These calculated values have been blurred a little, so none is exact

Q: What does approximate hybrid DFT (HSE06) give for germanium-vacancy-assisted migration of germanium-site arsenic in diamond-cubic Ge (-2 charge state, unpaired electrons: 1) (remark: At the lowest form or the saddle a carrier is only weakly bound, and spreads over much of the supercell; The program warned of excitonic_instability at the lowest form or on the highest hop, so an electronic state may not be the lowest)?
A: The migration barrier (in all three dimensions) is 0.94 eV.

Task: estimate the approximate hybrid DFT (HSE06) result for hydrogen at an interstitial site next to substitutional yttrium on the hafnium site in monoclinic HfO2.
Answer: binding energy (positive if they attract) (Y_Hf(-1) + H_i(+1) → Y_Hf–H_i(0)) 0.41 eV

Task: estimate the approximate hybrid DFT (HSE06) result for a gallium monovacancy next to substitutional sulfur on the nitrogen site in hexagonal GaN (remark: S_N–v_Ga can rearrange into a lower defect).
Answer: transition level above valence band (0/-1) 1.68 eV

Task: estimate the approximate hybrid DFT (HSE06) result for a gallium self-interstitial next to substitutional aluminum on the gallium site in beta-Ga2O3.
Answer: binding energy (positive if they attract) (Fermi level at mid-gap) -0.1 eV

Q: What does approximate hybrid DFT (HSE06) give for a lattice vacancy next to a substitutional aluminum impurity in diamond (C)?
A: The binding energy (positive if they attract) (between neutral defects) is 7.05 eV.

Q: What does approximate hybrid DFT (HSE06) give for a carbon-on-silicon antisite defect next to substitutional boron on the silicon site in 4H-SiC (P63mc, no. 186)?
A: The binding energy (positive if they attract) (Fermi level at the conduction band's bottom) is 0.11 eV.

Task: estimate the approximate hybrid DFT (HSE06) result for substitutional sulfur on the oxygen site next to substitutional hafnium on the silicon site in low quartz (SiO2).
Answer: binding energy (positive if they attract) (Hf_Si(0) + S_O(+1) → Hf_Si–S_O(+1)) 1.19 eV

Task: estimate the approximate hybrid DFT (HSE06) result for As on Ga's site next to In on Ga's site in zinc-blende GaAs (F-43m).
Answer: binding energy (positive if they attract) (As_Ga(+1) + In_Ga(0) → As_Ga–In_Ga(+1)) -0.36 eV

Task: estimate the approximate hybrid DFT (HSE06) result for substitutional lanthanum on the hafnium site next to substitutional lanthanum on the hafnium site in hafnon (HfSiO4).
Answer: transition level above valence band (+1/0) 0.65 eV

Q: What does approximate hybrid DFT (HSE06) give for a silicon-on-nitrogen antisite defect next to substitutional boron on the silicon site in beta-Si3N4 (P63/m, no. 176) (remark: B_Si–Si_N(0) can rearrange into a lower defect; B_Si–Si_N can rearrange into a lower defect)?
A: The binding energy (positive if they attract) (between neutral defects) is 4.08 eV.

Q: What does approximate hybrid DFT (HSE06) give for substitutional zirconium on the aluminum site next to substitutional chlorine on the oxygen site in alpha-Al2O3 (R-3c, no. 167)?
A: The binding energy (positive if they attract) (Cl_O(+1) + Zr_Al(+1) → Cl_O–Zr_Al(+2)) is -0.14 eV.

Task: estimate the approximate DFT (r2SCAN) result for nitrogen-vacancy-assisted migration of nitrogen-site arsenic in wurtzite AlN (+1 charge state).
Answer: migration barrier (within the (0 0 1) plane) 4.69 eV

Q: What does approximate hybrid DFT (HSE06) give for oxygen diffusing interstitially in zinc blende InP (neutral)?
A: The migration barrier (in all three dimensions) is 2.76 eV.

Task: estimate the approximate hybrid DFT (HSE06) result for Ga on Si's site next to Sb on Si's site in zinc-blende SiGe (F-43m) (an ordered alloy).
Answer: binding energy (positive if they attract) (between neutral defects) 1.46 eV

Q: What does approximate DFT (r2SCAN) give for tantalum-vacancy-assisted migration of tantalum-site chromium in bcc Ta?
A: The migration barrier (in all three dimensions) is 1.64 eV.

Task: estimate the approximate hybrid DFT (HSE06) result for a phosphorus monovacancy next to substitutional oxygen on the phosphorus site in zinc blende GaP (F-43m, no. 216) (remark: O_P–v_P(-1) can rearrange into a lower defect; the host may rearrange around O_P–v_P(-1); O_P–v_P can rearrange into a lower defect; v_P can rearrange into a lower defect).
Answer: binding energy (positive if they attract) (O_P(0) + v_P(-1) → O_P–v_P(-1)) 1.58 eV

Task: estimate the approximate hybrid DFT (HSE06) result for Ca on Zr's site next to N on O's site in monoclinic ZrO2 (P21/c) (remark: Ca_Zr–N_O(-1) has rearranged away from the named sites; the host may rearrange around Ca_Zr–N_O(-1)).
Answer: transition level below conduction band (-1/-3) 2.43 eV

Task: estimate the approximate hybrid DFT (HSE06) result for copper diffusing interstitially in tetragonal SnO (+1 charge state).
Answer: migration barrier (within the (0 0 1) plane) 0.85 eV